Estimated by a model fitted to DFT

theta-Al2O3, 1NN complex of Re occupying one Al site with C occupying one Al site
functional: ML-predicted HSE06
binding energy (positive if they attract) (C_Al(0) + Re_Al(0) → C_Al–Re_Al(0)): 1.16 eV

bixbyite Sc2O3, nearest-neighbor pair of a Li interstitial and Ti in place of one Sc atom
functional: ML-estimated HSE06
binding energy with pair and constituents neutral: 1.23 eV

wurtzite ZnO, germanium atom occupying a zinc site next to substitutional zirconium on the zinc sublattice
functional: estimated HSE06
binding energy for Ge_Zn(0) + Zr_Zn(+2) + e⁻ → Ge_Zn–Zr_Zn(+1): 0.41 eV

Hf0.5Zr0.5O2 in hafnia's polar orthorhombic form, with Hf and Zr in alternate (001) planes, substitutional Si on the Hf site paired with the Sb-on-Hf substitution at nearest-neighbour distance
functional: surrogate HSE06
binding energy (positive if they attract) (Fermi level at the host's own trapped hole's level): 0.18 eV

4H-SiC, nearest-neighbour configuration of S substituting for C and S occupying one C site
functional: ML-predicted HSE06
binding energy associated with S_C(0) + S_C(0) → S_C–S_C(0): 0.27 eV

bulk hexagonal BN, single Ga atom replacing N and Al on the B sublattice side by side
functional: surrogate HSE06
binding energy (positive if they attract) (between neutral defects): 1.05 eV

diamond, complex of a Cr_C substitution and tungsten replacing a carbon atom
functional: surrogate HSE06
energy lowering upon pairing, Cr_C(-1) + W_C(-1) → Cr_C–W_C(-2): 2.71 eV

bulk 2H-WS2, Nb substituting for W in the first coordination shell of an interstitial Be atom
functional: surrogate HSE06
binding energy with the Fermi level at the valence band's top: 1.1 eV

orthorhombic Si2N2O, vacant O site paired with an extra, interstitial Fe atom
functional: ML-predicted HSE06
fixed-charge binding energy for v_O(-1) + Fe_i(0) → v_O–Fe_i(-1): 2.08 eV

rutile (TiO2), complex of a single B atom replacing Ti and C on the O sublattice at nearest-neighbour separation
functional: ML-HSE06
fixed-charge binding energy for B_Ti(-1) + C_O(-2) → B_Ti–C_O(-3): 0.35 eV

alpha-Ge, O interstitial beside a Cu_i interstitial
functional: ML-HSE06
equilibrium binding energy at mid-gap: 0.25 eV

hexagonal La2O3, Li on La's site next to a vacancy of La
functional: ML-predicted HSE06
defect-pair binding energy for Li_La(-2) + v_La(-3) → Li_La–v_La(-5): -0.5 eV

m-ZrO2, one Te atom in place of a host O atom next to the Cl interstitial
functional: ML-HSE06
neutral binding energy: 0.6 eV

c-Si, nitrogen interstitial complexed with a vanadium interstitial
functional: ML-estimated HSE06
pairing energy for neutral defects (positive = bound): 2.41 eV

zircon, ZrSiO4, tin substituting for silicon next to tungsten on the zirconium site
functional: ML-HSE06
energy released by the reaction Sn_Si(0) + W_Zr(-1) → Sn_Si–W_Zr(-1): 0.37 eV

β-Si3N4 (space group P63/m), Sc replacing a Si atom next to a V_N vacancy
functional: ML-estimated HSE06
pair binding energy at total charge -3: 0.12 eV

m-HfO2, S occupying one O site immediately neighbouring a single Na atom replacing Hf
functional: ML-HSE06
binding energy of the pair in charge state -1: 2.66 eV

alpha-SnO, Ti_Sn-Li_i complex
functional: ML-estimated HSE06
binding energy (positive if they attract) (Fermi level at the valence band's top): 0.04 eV

zinc-blende CdTe (space group F-43m), one Y atom in place of a host Cd atom adjacent to a vacant Te site
functional: estimated HSE06
binding energy (positive if they attract) (Y_Cd(+1) + v_Te(+2) → Y_Cd–v_Te(+3)): -0.58 eV

cuprite Cu2O, nearest-neighbor pair of a vacant O site and Zn on the Cu site
functional: estimated HSE06
energy gain upon Zn_Cu(0) + v_O(0) → Zn_Cu–v_O(0): 0.3 eV

zinc-blende GaAs (space group F-43m), Be at a site normally held by Ga in the first coordination shell of Te substituting for As
functional: ML-predicted HSE06
binding energy in the neutral charge state: 1.83 eV

wurtzite GaN, C on N's site next to Ti on Ga's site
functional: estimated HSE06
binding energy, neutral complex from neutral partners: 2.82 eV

zircon-type HfSiO4, Ga on Si's site next to a vacancy of Hf
functional: ML-HSE06
binding energy (positive if they attract) (Ga_Si(0) + v_Hf(+1) → Ga_Si–v_Hf(+1)): 1.26 eV

tetragonal SrTiO3, interstitial H atom next to a single Se atom replacing O
functional: ML-predicted HSE06
fixed-charge binding energy (q = +1): 0.03 eV